Estimated by a model fitted to DFT

Q: What does estimated r2SCAN+rVV10 give for ZrRu(111) [Pm-3m]/Gd2BiO2(001) [I4/mmm]?
A: The work of separation W_sep is 3.33 J m⁻².

Q: What does estimated r2SCAN+rVV10 give for ZrSiSe(001) [P4/nmm]/ZnIn2Se4(001) [I-4] (remark: this method failed a lab check: work of separation)?
A: The work of separation W_sep is 0.32 J m⁻².

Q: What does estimated r2SCAN+rVV10 give for LaGa2(0001) [P6/mmm]/IrO2(101) [P4_2/mnm]?
A: The work of separation W_sep is 4.14 J m⁻².

Q: What does estimated r2SCAN+rVV10 give for La(0001) [P6_3/mmc]/Nb21S8(100) [I4/m]?
A: The work of separation W_sep is 2.53 J m⁻².

Q: What does estimated r2SCAN+rVV10 give for PbTiO3(210) [P4mm]/CaIn2P2(10-10) [P6_3/mmc]?
A: The work of separation W_sep is 0.71 J m⁻².

Q: What does estimated r2SCAN+rVV10 give for La2BiO2(103) [I4/mmm]/Nb(110) [Im-3m]?
A: The work of separation W_sep is 2.1 J m⁻².

Q: What does estimated r2SCAN+rVV10 give for OsAl2(101) [I4/mmm]/SiC(110) [F-43m]?
A: The work of separation W_sep is 4.19 J m⁻².

Q: What does estimated r2SCAN+rVV10 give for Fe(111) [Im-3m]/BaTiO3(100) [P4mm] (remark: this method failed a lab check: work of separation)?
A: The work of separation W_sep is 2.05 J m⁻².

Q: What does estimated r2SCAN+rVV10 give for Mn5Ge3(10-10) [P6_3/mcm]/Y2Ti2O7(110) [Fd-3m] (remark: this method failed a lab check: work of separation)?
A: The work of separation W_sep is 0.93 J m⁻².

Task: estimate the estimated r2SCAN+rVV10 result for P42/mnm MoO2(001) on I-43d Sc4C3(100) (remark: this method failed a lab check: work of separation).
Answer: work of separation W_sep 3.4 J m⁻²

Task: estimate the estimated r2SCAN+rVV10 result for I4/mmm TiH2(101) on Fm-3m LiBr(110) (remark: this method failed a lab check: work of separation).
Answer: work of separation W_sep 0.32 J m⁻²

Task: estimate the estimated r2SCAN+rVV10 result for MnPt(001) [P4/mmm]/TiW(100) [Fd-3m] [bcc (100)].
Answer: work of separation W_sep 4.25 J m⁻²